Estimates for ideal, clean interfaces

{"compound": "VB₂(10-12)/PdHg(101) interface", "method": "estimated r2SCAN+rVV10", "work of separation [J m⁻²]": 2.7}
{"compound": "WC(10-11)/YSb(100) interface", "method": "estimated r2SCAN+rVV10", "work of separation [J m⁻²]": 2.1}
{"compound": "LaPb₃(110)/Cs₂P₃(001) interface", "method": "estimated r2SCAN+rVV10", "remark": "this method failed a lab check: work of separation", "work of separation [J m⁻²]": 0.3}
{"compound": "Pm(0001)/La₄Ti₃O₁₂(0001) interface", "method": "estimated r2SCAN+rVV10", "remark": "this method failed a lab check: work of separation", "work of separation [J m⁻²]": 1.5}
{"compound": "Nb₃Ge(110)/SiO₂(001) [I-42d] interface", "method": "estimated r2SCAN+rVV10", "remark": "this method failed a lab check: work of separation", "work of separation [J m⁻²]": 2.7}
{"compound": "I41/amd Sn(110) on P6/mmm SrAg5(10-10)", "method": "estimated r2SCAN+rVV10", "work of separation [J m⁻²]": 1.6}
{"compound": "ε-GaSe(0001)/CaCN₂(01-12) interface", "method": "estimated r2SCAN+rVV10", "work of separation [J m⁻²]": 0.3}
{"compound": "SrPd₅(10-10)/Nb₃Se₄(10-10) interface", "method": "estimated r2SCAN+rVV10", "work of separation [J m⁻²]": 2.1}